Estimates, from a fitted model

For each compound: ML-estimated θ_D [kelvin]; ML-estimated isotropic shear modulus [GPa]
Ta4Pd3P16, 442 80
Ru₀.₉₆Co₀.₀₄Hg, 233 54
Zn₇Zr₃, 336 60
VGe₂, 492 107
Fe₁.₀₁Rh₀.₉₉, 348 68
Ag2SnSb2, 161 16.7
AsBRh, 359 77
Ir₀.₂₈Co₀.₇₂O₂, 500 84
Ge₆Rh₇Zr₄, 392 96
Lu₀.₈₅Sr₀.₁₅Ni₀.₆₈Si₃.₁₃ (Cmmm), 470 75
S2Mo3N, 351 69
RbCu₂Se₂, 192 14.8
B2CCePt2, 351 89
Y0.1Ti0.9, 371 43.9
Fe0.25Mn0.75, 426 73
Lu₄Ge₆Ni₇, 318 56
Zr₂Ni₀.₆₉Fe₀.₃₁, 228 25.6
Hf₁.₈Ni₂Ga₁.₂, 318 68
Li0.8Al2.2, 515 36.2
Ba₀.₅₂Sr₀.₄₈Pb₃ (P6₃/mmc), 127 16.4
Mn₂.₁₅Pt₅Si₀.₈B₁.₂ (P4/mbm), 246 65
YbAlNi₄, 350 62
InSbS (P2₁3), 197 16.9
Sr₃Mg₂Sc₂O₅Nb₂ (I4/mmm), 400 58
Er₂BiPtNi₂, 231 45.9
NdTa₂Si₂C, 378 101
Co0.25Ir0.75 (Fm-3m), 386 174
YbPd₂, 213 39.0
VSO, 399 39.2
Na2PdH6, 321 12.7
LaOYSe₂ (P4/nmm), 260 34.7
TlGa2P2, 248 29.5